Approximate values: calculated results with some random noise added.

For the EF − Ev at the interface of NiGe on InP(001) (remark: this method failed a lab check: a barrier's change between two contacts on one III–V crystal; this method failed a lab check: a barrier's change between two nitrides or other such compounds on Si or Ge), approximate r2SCAN with HSE06 band edges yields about 1.41 eV.
The approximate r2SCAN with hybrid band edges functional places the hole tunneling barrier for a-La2Si2O7 on a Si substrate (remark: a learned potential made the glass; this method failed its lab check) at about 3.22 eV.
What does approximate r2SCAN with HSE06 band edges give for the EF − Ev at the interface of a-ZrO2 with a RhSc metal gate (remark: a learned potential made the glass; doubtful)? 4.46 eV.
Approximate r2SCAN with HSE06 band edges EF − Ev at the interface for HfW2 on BAs(001) (remark: this method failed its lab check): about 0.85 eV.
Within approximate r2SCAN with HSE06 band edges, the EF − Ev at the interface for an YNi3/GaN(000-1) Schottky contact (remark: this method failed its lab check) comes to about 2.3 eV.
